compound & space group & case & functional & remark & energy of defect formation with the Fermi level at the gap centre [eV] \\
\hline
yttrium arsenate & No. 141 & strontium on the yttrium site, optimal growth conditions for forming the defect & ML-r2SCAN with HSE06 band edges & further charges may be stable & 0.47 \\